Rb₂CeIn₅Be₄Se₁₄ is associated with an ML-estimated band-gap energy of 2.1 eV.
H₃As₀.₄B₀.₆O₃ (room temperature) — ML-estimated band gap E_g: 4.83 electron-volts
Quick answer: Na2SnTe3 has a room-temperature ML-estimated forbidden gap of 0.99 eV.
// rhombohedral VTa₃O₆ (#148): ML-estimated band-gap energy is 0.30 eV
Na₀.₅O₀.₀₄Pb₁.₇₅S₃.₉₆Sn exhibits an ML-estimated bandgap of 1.4 eV.
Actually the ML-estimated band gap of Cs₂FeH₄N₃ is 1.5 electron volts.
Parameter used for Sn₂As₃Cd₂P — ML-estimated fundamental band gap: 0.24 electron volts
BaMn₁.₉₅Ru₀.₀₅Sb₂ possesses an ML-estimated band gap of 0.39 electronvolts.
Subject: K₂Co₂S₃O₁₂ ML-estimated band gap
Hi, the value is 3.98 eV.
A: cubic Rb₂SrSn₃S₈ [#227] has an ML-estimated band gap of 2.10 electronvolts.
Quick answer: Cu₀.₇₄₈₉K₀.₁₃₂₁Ga₅.₅₄₄Se₇.₅₇₅ has a room-temperature ML-estimated band gap of 1.55 eV.
The reference value for the ML-estimated energy gap of H₀.₀₅PClAuF₂.₉₅ is 3.87 eV.
Update: Ag₂HgSnSe₃O ML-estimated E_g is 1.08 electron volts.
Room-temperature ML-estimated forbidden gap of CsAg₂SbSe₃: 1.45 eV
"Ge0.45Sn0.55O2","ML-estimated forbidden gap","4.03 eV"
In Ba0.1Sr2.9Se4 the ML-estimated forbidden gap is 2.8 eV at room temperature.